Output of a DFT surrogate for real and hypothetical materials (not simulated directly)

ML-HSE run on Ni2SiO4 (Pnma), Cl on O's site (remark: further charges may be stable) finished: E(+1/0) - E_VBM = 4.08 eV
ML-HSE run on rhombohedral MgCO3 (R-3c, #167), Al_Mg (remark: further charges may be stable) finished: E(+1/0) - E_VBM = 6.21 eV
ML-r2SCAN+rVV10 with HSE06 band edges run on monoclinic SiSeS (P21/c, #14), As_Si (remark: further charges may be stable) finished: E(+1/0) - E_VBM = 1.45 eV
ML-r2SCAN with HSE06 band edges run on orthorhombic TiMg2O4 (Pnma, #62), Mg_i (remark: further charges may be stable) finished: E(+1/0) - E_VBM = 5.22 eV
ML-r2SCAN with HSE06 band edges run on Na14Cd2O9 (P-3), Cr on O's site (remark: further charges may be stable) finished: E(+1/0) - E_VBM = 2.58 eV
ML-r2SCAN with HSE06 band edges run on triclinic Hg4Be8Mg3Se15 (P-1, #2), Se_i (remark: further charges may be stable) finished: E(+1/0) - E_VBM = 0.51 eV
ML-HSE run on SiO2 (P1), C on O's site (remark: further charges may be stable) finished: E(+1/0) - E_VBM = 2.17 eV
ML-HSE run on monoclinic NbAlO4 (C2/c, #15), F_O (remark: further charges may be stable) finished: E(+1/0) - E_VBM = 3.97 eV